compound  space group  case  functional  remark  result
AgYOTe  P21  T = 300 K  ML-r2SCAN meta-GGA  -  heat capacity weighted anharmonic linewidth percent of frequency 5.36
TaSbO5  I4/m  -  ML-r2SCAN meta-GGA  -  Debye temperature 476 K
PtPo  P63/mmc  -  ML-r2SCAN meta-GGA  -  interband ε2 (0.5 eV) 67
SrPS3  P21/c  neutral P vacancy, P-rich  ML-r²SCAN+rVV10  -  unrelaxed formation energy 6.9 eV
InRb3S3  C2/m  -  ML-r²SCAN+rVV10 shifted to the HSE06 gap  -  refractive index at long wavelengths 1.91
Ca5Ge3O11  P-1  K_Ca  ML-r²SCAN with HSE06 band edges  further charges may be stable  transition level below conduction band (0/-1) 4.01 eV
MnY8Te4Se3  R-3m  -  ML-r²SCAN+rVV10  -  interband ε2 (5 eV) 8.30
tetragonal CuAl2 (110)/cubic BeSe (110)  -  -  ML-r²SCAN+rVV10 with HSE06 band edges  this method failed a lab check  hole barrier 1.81 eV